In place of calculations or measurements, all entries below give a machine-learned model's estimate of what the named method would yield. Some random noise has been added.

In the case of the complex formed when the Ta_i defect joins a monovacancy with four Zn substituted in its first shell in silicon, the interstitial detachment energy (cost of moving the added interstitial far from the cluster, all species neutral) from ML-predicted HSE06 is 1.6 eV.
Within the ML-predicted r2SCAN approximation, the segregation energy per dopant atom for a single Hf interstitial at the IrSi/SiGe(001) interface (remark: an idealized interface) takes the value about -2.6 eV.
The ML-predicted HSE06 data give the defect binding energy (pair and separate parts all uncharged, positive means bound) for a defect pair in SiGe (F-43m) with one Be atom in place of a host Si atom next to Mn occupying one Ge site as about 0.45 eV.
Going by ML-predicted HSE06, the binding energy (neutral pair relative to its separate neutral parts, positive if bound) for interstitial Zr as a nearest neighbour of Na at an interstitial site in SiGe, ordered as zinc blende (the real alloy is random) should be 1.3 eV.
For substitutional As on the Si site and a vacancy on the Si sublattice on neighbouring sites in ZrSiO4, ML-predicted HSE06 gives the pair stabilization energy (energy saved by combining two neutral defects into a neutral complex) as about 4.72 eV.
Estimated binding energy (separated minus paired, all defects neutral) for diamond containing substitutional Re on the C site and one Pd atom in an interstitial position as nearest neighbours (ML-predicted HSE06): 4.61 eV.
